These calculated values have been blurred a little, so none is exact.

For the unrelaxed W_sep of the SnS2 monolayer/Cu3Au(111) interface (remark: the sheet didn't stay whole), approximate r²SCAN+rVV10 yields about 1.79 J/m2.
Estimated p-SBH for YNi3 on α-Ga2O3(0001) (remark: this method failed its lab check) (approximate r²SCAN with HSE06 band edges): 4.66 eV.
For reference, the approximate DFT-r2SCAN segregation energy from bulk Ge for the GaAs/Ge(001) heterojunction with Bi replacing an interfacial Ge atom (1.55×10¹⁴ atoms/cm²) is -0.1 eV.
For a SrZrO3/BaSnO3 heterostructure grown on BaSnO3(001), the approximate dielectric-dependent hybrid + spin-orbit coupling VBO (SrZrO3 relative to BaSnO3) is about 0.1 eV.
